# A fitted model's guesses (not calculations)

At the ML-r2SCAN+rVV10 with HSE06 band edges level, orthorhombic perovskite-structured NaTaO3(010) with a Mo(110) overlayer shows an electron barrier of 0.13 eV.

At the ML-r2SCAN+rVV10 with HSE06 band edges level, scheelite-structured CaWO4(001) with an Ag(001) overlayer shows an electron barrier of 0.98 eV.

At the ML-r2SCAN+rVV10 with HSE06 band edges level, ilmenite-structured MgTiO3(0001) with a Tl(0001) overlayer shows an electron barrier of 1.63 eV.

According to ML-r2SCAN+rVV10 with HSE06 band edges, rock salt-structured KCl(110) with a Rh(111) overlayer has an electron barrier of 2.80 eV.

According to ML-r2SCAN+rVV10 with HSE06 band edges, fluorite-structured ThO2(111) with a Rh(111) overlayer has an electron barrier of 2.88 eV.

At the ML-r2SCAN+rVV10 with HSE06 band edges level, Hf-ended orthorhombic perovskite-structured SrHfO3(101) with an Al3Sc(111) overlayer shows an electron barrier of 2.01 eV.

According to ML-r2SCAN+rVV10 with HSE06 band edges, SiO2(111) (α-cristobalite type) with a Hf(0001) overlayer has an electron barrier of 3.68 eV.

According to ML-r2SCAN+rVV10 with HSE06 band edges, Ni(111) on MgWO4(−111) (wolframite structure) has an electron barrier of 0.97 eV.

According to ML-r2SCAN+rVV10 with HSE06 band edges, B-type pentoxide-structured Ta2O5(111) with a Fe(110) overlayer has an electron barrier of 0.91 eV.

At the ML-r2SCAN+rVV10 with HSE06 band edges level, Ru(0001) on SrSnO3(001) (orthorhombic perovskite structure) shows an electron barrier of 0.33 eV.

At the ML-r2SCAN+rVV10 with HSE06 band edges level, monoclinic tungsten trioxide-structured WO3(010) with a Pb(001) overlayer shows an electron barrier of 0.08 eV.

At the ML-r2SCAN+rVV10 with HSE06 band edges level, rhombohedral trifluoride-structured AlF3(11−20) with a TiN(001) overlayer shows an electron barrier of 1.51 eV.